the (01-13) TlSc$_{2}$AsTe$_{2}$ surface (P-3m1) was studied in ML-r2SCAN, where its specific surface energy equals 0.41 J/m2.
Within ML-r2SCAN, the (110) Zr$_{4}$MgRh surface (F-43m) is found to have a specific surface energy of 1.67 J/m2.
Within ML-r2SCAN+rVV10, the (01-13) Zr$_{2}$C surface (P-3m1) is found to have a specific surface energy of 2.06 J/m2.
Within ML-r2SCAN, the (105) UMn$_{2}$B$_{2}$ surface (I4/mmm) is found to have a specific surface energy of 2.24 J/m2.
the (114) Tl$_{3}$Sn$_{8}$BiN$_{12}$O$_{4}$ surface (I4mm) was studied in ML-r2SCAN, where its specific surface energy equals 1.02 J/m2.
the (102) Ca$_{6}$Zn$_{2}$Ag$_{3}$Hg$_{4}$P$_{9}$ surface (I4/mmm) was studied in ML-PBEsol, where its specific surface energy equals 0.65 J/m2.
the (10-13) Al$_{6}$Fe$_{9}$Ni$_{20}$Ir$_{3}$Pt$_{2}$ surface (P6$_{3}$/mmc) was studied in ML-r2SCAN, where its specific surface energy equals 2.30 J/m2.
Within ML-r2SCAN+U+rVV10, the (041) surface of Ca2CuF6 (Cmce) is found to have a specific surface energy of 0.74 J/m2.
Within ML-r2SCAN, the (102) surface of ScAgTe2 (P-421m) is found to have a specific surface energy of 0.38 J/m2.
the (101) SrRuBi$_{2}$ surface (I4/mmm) was studied in ML-r2SCAN+rVV10, where its specific surface energy equals 0.71 J/m2.
The (111) surface of Li2Te3 (C2/m) was studied in ML-r2SCAN+rVV10, where its specific surface energy equals 0.31 J/m2.
Within ML-r2SCAN, the (001) surface of BaZr11Au (C2/m) is found to have a specific surface energy of 0.59 J/m2.